Surrogate-model predictions for materials that may not exist (not first-principles results)

[ML-HSE06+SOC] Al0.6875Ga0.3125As0.5625P0.4375/AlAs (substrate: GaAs(001)) (remark: this method failed a lab check): VBO (Al0.6875Ga0.3125As0.5625P0.4375 − AlAs) = 0.04 eV
[ML-r2SCAN] Mn [P4132], dilute Sb solute: solution enthalpy referenced to the pure solute element = -0.15 eV
[ML-r2SCAN+rVV10 with HSE06 band edges] orthorhombic barium yttrium copper telluride (BaYCuTe3) [Cmcm, orthorhombic], H interstitial (H_i) (remark: further charges may be stable): trap level Et − Ev (-/0) = 0.67 eV
[ML-TASK] SnGaN2 [P212121]: estimated bandgap = 1.44 eV
[ML-r2SCAN] orthorhombic sodium barium nitride (NaBaN) [Pnma, orthorhombic], (100) facet: ionization potential = 1.73 eV
[ML-r2SCAN] tetragonal rubidium mercury bromide (Rb3HgBr5) [I4/mcm, tetragonal], (110) facet: E_surf = 0.15 J/m2
[ML-r2SCAN] monoclinic cesium iridium oxide (CsIrO2) [C2/c, monoclinic], (13-1) facet: E_surf = 0.26 J/m2
[ML-r2SCAN] tetragonal PbNa2SiO4 [I-42m, tetragonal]: electron effective mass m* = 0.79 m_0
[ML-r2SCAN] tetragonal LaY2Mg4Ge5Pt3 [P4/mmm, tetragonal]: estimated bandgap = 0.00 eV
[ML-HSE06] monoclinic Y4NSe2S [P2/m, monoclinic]: estimated bandgap = 0.00 eV
[ML-r2SCAN+rVV10] orthorhombic Fr12As7IrBr36 [Aea2, orthorhombic]: electron effective mass m* = 1.11 m_0
[ML-r2SCAN] HfNi2Ga on GaP(001): specific interfacial energy = 0.60 J/m2